{"compound": "CsSb", "space_group": "P21/c", "method": "ML-r²SCAN+rVV10 and r²SCAN", "mean polar LO phonon energy [meV]": 12.0}
{"compound": "GdBa2SbO6", "space_group": "R-3", "method": "ML-r²SCAN", "mean polar LO phonon energy [meV]": 53.1}
{"compound": "Tl2Tm2GeTe9", "space_group": "P21/c", "method": "ML-r²SCAN+rVV10 and r²SCAN", "mean polar LO phonon energy [meV]": 12.1}
{"compound": "SiTeS", "space_group": "P21/c", "method": "ML-r²SCAN+rVV10 and r²SCAN", "mean polar LO phonon energy [meV]": 45.6}